Values estimated by a neural network (not first-principles results)

Zr-Co-Ga compound ZrCoGa2 (space group P4/nmm)
functional: ML-DFT (r2SCAN)
remark: without LO-TO splitting
maximum zone-center phonon frequency (no LO-TO splitting): 265 cm^-1

calcium rhodium sulfide CaRh2S4 (space group Pmmn), (001) surface plane, from the bulk band edges
functional: ML-DFT (r2SCAN)
valence band maximum below the vacuum level: 3.55 eV

RaCaMgP2 (space group Cmc21), P on Mg's site, in the growth that favours it most
functional: ML-r2SCAN+rVV10 with HSE06 band edges
remark: further charges may be stable
defect formation energy E^f for a mid-gap Fermi level: 1.71 eV

La-Ir-Au compound La6IrAu2 (space group P21/c)
functional: ML-DFT (r2SCAN)
shear modulus G: 12.4 GPa

Mn5C2 (space group C2/c)
functional: ML-DFT (r2SCAN)
Drude plasma energy ħΩ_p: 1.76 eV

magnesium manganese telluride Mg3MnTe4 (space group Pmn21)
functional: ML-r2SCAN+rVV10
remark: without LO-TO splitting
maximum zone-center phonon frequency (no LO-TO splitting): 271 cm^-1

glassy Ta2O5-Al2O3 (molar ratio 82:18)
functional: ML-r2SCAN+rVV10
remark: a learned potential made the glass
Young's modulus E: 93 GPa

P21/c Ca3WO6(010) on Fm-3m KBr(110), fit 3
functional: ML-r2SCAN+rVV10 with HSE06 band edges
valence band offset (Ca3WO6 relative to KBr): 0.26 eV